Estimates, from a fitted model

ML-estimated band-gap energy [eV]
Pb<sub>3</sub>Ru<sub>2</sub>SrO<sub>9</sub>: 0.78
SnAlLa<sub>3</sub>S<sub>7</sub>: 2.46
GaSr<sub>3</sub>S<sub>4</sub>Cl: 3.73
Cr<sub>3</sub>Ca<sub>4</sub>S<sub>8</sub>F: 1.43
Cs<sub>3</sub>N: 1.02
SrO<sub>0.05</sub>Te<sub>0.95</sub>: 3.54
CoCs<sub>2</sub>H<sub>2</sub>OBr<sub>5</sub>: 2.92
Hg<sub>0.85</sub>Zn<sub>0.15</sub>Se (F-43m, #216): 0.41
CrKTe<sub>2</sub> (C2/c, #15): 0.74
Gd3.75Nd0.25GaSbS9: 2.28
Ca0.03Sr0.97Br2: 6.28
Sr<sub>0.2</sub>Ba<sub>0.8</sub>MoP<sub>2</sub>O<sub>8</sub>: 1.74
CoGa<sub>2</sub>S<sub>4</sub>: 1.91
SrSc<sub>0.99</sub>Ga<sub>0.01</sub>CuS<sub>3</sub>: 2.19
BiAgBaS3: 1.42
NaClF<sub>4</sub>: 4.64
Fe<sub>4</sub>PdP<sub>2</sub>S<sub>8</sub>: 1.36
PrAlS<sub>2.2</sub>O<sub>0.8</sub>: 3.13
Zn<sub>3</sub>K<sub>2</sub>Te<sub>4</sub>: 2.52
SnMgO<sub>3</sub>: 4.58
KLaFe2O5: 2.08
Li2SrGeS3.96Te0.04: 3.51
TmSCl: 3.89
SrZr(PS4)2: 2.47